| formula | space group | method | remark | result |
|---|---|---|---|---|
| amorphous Al40Sr37Hf23 oxide | - | ML-r²SCAN+rVV10 | a learned potential made the glass | volumetric mass density 5.12 g/cm^3 |
| amorphous Ta48Ge28Ga24 oxide | - | ML-r²SCAN+rVV10 | a learned potential made the glass | volumetric mass density 6.03 g/cm^3 |
| Pb2MnTeO6 | P2_1/m | ML-r²SCAN+U | without LO-TO splitting | highest-frequency Γ mode without LO–TO splitting 726 1/cm |
| P63mc ZnO(10-10) on I-42d ZnSnSb2(110) | - | ML-r²SCAN+rVV10 | this method failed a lab check | work of separation 0.88 J/m^2 |